β-Al0.25In0.25Ga1.5O3/β-In0.25Ga1.75O3 on β-Al0.25In0.5Ga1.25O3(−201); an ML model of a dielectric-dependent hybrid+SOC (remark: this method failed a lab check); electron barrier from the first layer into the second layer: -0.13 eV
interface of β-Ga2O3 with β-(AlxGa1−x)2O3 (x = 0.75) on a (−201) β-Ga2O3 substrate; an ML model of a dielectric-dependent hybrid+SOC (remark: this method failed a lab check); electron barrier from the first layer into the second layer: 1.21 eV
interface of LaGaxSc1−xO3 (x = 0.75) with K0.5Ag0.5Ta0.75Sb0.25O3 on a (001) YLuO3 substrate; an ML model of a dielectric-dependent hybrid+SOC (remark: this method failed a lab check); electron barrier from the first layer into the second layer: -2.46 eV
interface of AgTaO3 with PbTixGe1−xO3 (x = 0.25) on a (001) BaTiO3 substrate; an ML model of a dielectric-dependent hybrid+SOC (remark: this method failed a lab check); electron barrier from the first layer into the second layer: -0.34 eV
CaHf0.25Ti0.75O3/LaScO3 on Sr0.5Pb0.5Zr0.5Hf0.5O3(001); an ML model of a dielectric-dependent hybrid+SOC (remark: this method failed a lab check); electron barrier from the first layer into the second layer: 2.28 eV
interface of β-AlGaO3 with β-Ga2O3 on a (010) β-Al0.75In0.25GaO3 substrate; an ML model of a dielectric-dependent hybrid+SOC (remark: this method failed a lab check); electron barrier from the first layer into the second layer: -1.08 eV
interface of YxBi1−xInO3 (x = 0.5) with KNbxSb1−xO3 (x = 0.25) on a (001) YInO3 substrate; an ML model of a dielectric-dependent hybrid+SOC (remark: this method failed a lab check); electron barrier from the first layer into the second layer: -2.42 eV
interface of LaScxIn1−xO3 (x = 0.75) with BaTiO3 on a (001) La0.5Bi0.5ScO3 substrate; an ML model of a dielectric-dependent hybrid+SOC (remark: this method failed a lab check); electron barrier from the first layer into the second layer: -3.04 eV
interface of AgNbO3 with CaSnxGe1−xO3 (x = 0.75) on a (001) SrTiO3 substrate; an ML model of a dielectric-dependent hybrid+SOC (remark: this method failed a lab check); electron barrier from the first layer into the second layer: 1.22 eV
Sr0.5Ca0.5SnO3/BaTiO3 on SrTiO3(001); an ML model of a dielectric-dependent hybrid+SOC (remark: this method failed a lab check); electron barrier from the first layer into the second layer: -0.69 eV
interface of β-AlxIn1−xGaO3 (x = 0.5) with β-Al1.25In0.5Ga0.25O3 on a (001) β-Al1.5Ga0.5O3 substrate; an ML model of a dielectric-dependent hybrid+SOC (remark: this method failed a lab check); electron barrier from the first layer into the second layer: 0.51 eV
interface of β-AlInxGa1−xO3 (x = 0.25) with β-Al0.5In0.25Ga1.25O3 on a (010) β-Ga2O3 substrate; an ML model of a dielectric-dependent hybrid+SOC (remark: this method failed a lab check); electron barrier from the first layer into the second layer: -0.40 eV
interface of β-Al0.25In0.25Ga1.5O3 with β-Al1.5In0.25Ga0.25O3 on a (001) β-Al0.5Ga1.5O3 substrate; an ML model of a dielectric-dependent hybrid+SOC (remark: this method failed a lab check); electron barrier from the first layer into the second layer: 0.88 eV
CaSnO3/SrSnO3 on BaHf0.5Sn0.5O3(001); an ML model of a dielectric-dependent hybrid+SOC (remark: this method failed a lab check); electron barrier from the first layer into the second layer: -0.27 eV
interface of β-AlxIn1−xGaO3 (x = 0.5) with β-(AlxIn1−x)2O3 (x = 0.75) on a (010) β-AlGaO3 substrate; an ML model of a dielectric-dependent hybrid+SOC (remark: this method failed a lab check); electron barrier from the first layer into the second layer: 0.98 eV
interface of YInO3 with NaSbO3 on a (001) LaInO3 substrate; an ML model of a dielectric-dependent hybrid+SOC (remark: this method failed a lab check); electron barrier from the first layer into the second layer: -2.65 eV
interface of SrHfO3 with NaSbO3 on a (001) GdScO3 substrate; an ML model of a dielectric-dependent hybrid+SOC (remark: this method failed a lab check); electron barrier from the first layer into the second layer: -3.62 eV
interface of Sr0.5Pb0.5Zr0.75Hf0.25O3 with SrTiO3 on a (001) SrZrO3 substrate; an ML model of a dielectric-dependent hybrid+SOC (remark: this method failed a lab check); electron barrier from the first layer into the second layer: -1.43 eV
LaScO3/PbZr0.5Ti0.5O3 on BiLuO3(001); an ML model of a dielectric-dependent hybrid+SOC (remark: this method failed a lab check); electron barrier from the first layer into the second layer: -2.13 eV
interface of NaxAg1−xNbO3 (x = 0.5) with SrSnO3 on a (001) NdGaO3 substrate; an ML model of a dielectric-dependent hybrid+SOC (remark: this method failed a lab check); electron barrier from the first layer into the second layer: 0.96 eV
interface of SrSnO3 with BaxPb1−xTiO3 (x = 0.5) on a (001) SrTiO3 substrate; an ML model of a dielectric-dependent hybrid+SOC (remark: this method failed a lab check); electron barrier from the first layer into the second layer: -0.52 eV
interface of KTaxSb1−xO3 (x = 0.5) with AgTaO3 on a (001) CaSnO3 substrate; an ML model of a dielectric-dependent hybrid+SOC (remark: this method failed a lab check); electron barrier from the first layer into the second layer: -0.85 eV
interface of KxAg1−xSbO3 (x = 0.5) with SrTiO3 on a (001) YAl0.25Lu0.75O3 substrate; an ML model of a dielectric-dependent hybrid+SOC (remark: this method failed a lab check); electron barrier from the first layer into the second layer: 2.05 eV
interface of PbTiO3 with PbHfxTi1−xO3 (x = 0.75) on a (001) KTaO3 substrate; an ML model of a dielectric-dependent hybrid+SOC (remark: this method failed a lab check); electron barrier from the first layer into the second layer: 0.53 eV
interface of NaSbO3 with K0.5Ag0.5Ta0.25Nb0.75O3 on a (001) K0.5Ag0.5TaO3 substrate; an ML model of a dielectric-dependent hybrid+SOC (remark: this method failed a lab check); electron barrier from the first layer into the second layer: 0.78 eV
interface of BaHfxTi1−xO3 (x = 0.75) with LaScO3 on a (001) La0.5Bi0.5GaO3 substrate; an ML model of a dielectric-dependent hybrid+SOC (remark: this method failed a lab check); electron barrier from the first layer into the second layer: 1.94 eV
interface of β-(AlxGa1−x)2O3 (x = 0.75) with β-Al0.25In0.25Ga1.5O3 on a (010) β-Ga2O3 substrate; an ML model of a dielectric-dependent hybrid+SOC (remark: this method failed a lab check); electron barrier from the first layer into the second layer: -1.47 eV
interface of KxNa1−xSbO3 (x = 0.5) with BiInO3 on a (001) PbSnO3 substrate; an ML model of a dielectric-dependent hybrid+SOC (remark: this method failed a lab check); electron barrier from the first layer into the second layer: 2.70 eV
interface of KxAg1−xNbO3 (x = 0.5) with LaxY1−xScO3 (x = 0.5) on a (001) Y0.5Bi0.5Al0.25Sc0.75O3 substrate; an ML model of a dielectric-dependent hybrid+SOC (remark: this method failed a lab check); electron barrier from the first layer into the second layer: 3.28 eV
Y0.5Bi0.5Ga0.25Lu0.75O3/AgTa0.25Nb0.75O3 on SrTiO3(001); an ML model of a dielectric-dependent hybrid+SOC (remark: this method failed a lab check); electron barrier from the first layer into the second layer: -2.11 eV
β-Al1.25In0.5Ga0.25O3/β-Al1.5Ga0.5O3 on β-Al0.25Ga1.75O3(001); an ML model of a dielectric-dependent hybrid+SOC (remark: this method failed a lab check); electron barrier from the first layer into the second layer: 0.85 eV
KNbO3/La0.5Bi0.5LuO3 on SrTiO3(001); an ML model of a dielectric-dependent hybrid+SOC (remark: this method failed a lab check); electron barrier from the first layer into the second layer: 2.02 eV